None of the values below was calculated or measured; each is a machine-learned estimate of what the named method would yield. Some random noise has been added.

This section concerns the Co(0001)/Al-ended LiAlO2(101) (γ-LiAlO2 structure) boundary decorated with H at an areal density of 7.2 nm^-2 (remark: not checked against measurements), whose separation energy per unit area (after relaxation, impurity kept on the side that minimizes the energy) in surrogate r2SCAN is 1.1 J/m2.
Going by surrogate r2SCAN, the relaxed separation work for the Cr(110)/rock salt-type NbN(110) junction incorporating H at a dose of 1.0e15 cm^-2 (remark: not checked against measurements) should be 2.4 J/m2.
As for Bi(0001) on monoclinic tungsten trioxide-type WO3(001) with S at a coverage of 2.17 ML trapped beneath the film (remark: not checked against measurements), the relaxed separation work (lower of the values for leaving the impurity on the film or on the substrate) with surrogate r2SCAN comes out at 0.0 J/m2.
Density functional theory with surrogate r2SCAN puts the work of separation (relaxed separated slabs minus the joined interface, per unit area, with the impurity on its preferred side) for the Pd(001)/BaO-ended cubic perovskite-type BaTiO3(001) interface after the addition of Mn at 5.0 atoms per nm² (remark: not checked against measurements) at about 1.4 J/m2.
For the separation energy per unit area (after relaxation, impurity kept on the side that minimizes the energy) of the Cd(0001)/B-ended ScB2(11-21) (aluminium diboride structure) interface after the addition of H at a dose of 1.3e15 cm^-2 (remark: this method has passed no lab check, and failed one on pairs that react), surrogate r2SCAN+rVV10 yields 0.47 J/m2.
The surrogate r2SCAN+rVV10 result for the work of separation (relaxed separated slabs minus the joined interface, per unit area, with the impurity on its preferred side) of the Rh(001)/ThO2(111) (fluorite structure) boundary decorated with 3.7e14 atoms/cm² of C (remark: this method failed a lab check: a work of adhesion's change between two substrates) is 1.2 J/m2.
As for the Sb(0001)/B-ended aluminium diboride-type ScB2(11-21) boundary decorated with 1.9 H atoms per square nanometre (remark: this method has passed no lab check, and failed one on pairs that react), the impurity-modified work of separation with surrogate r2SCAN+rVV10 comes out at about 1.01 J/m².
In this work, the relaxed work of separation (impurity left on the energetically preferred surface) for the interface between Cu3Au(111) and Al-ended 211 MAX-type Ti2AlN(0001) containing Al at a dose of 7.0e14 cm^-2 (remark: this method has passed no lab check, and failed one on pairs that react) at the surrogate r2SCAN+rVV10 level is 2.3 J/m².
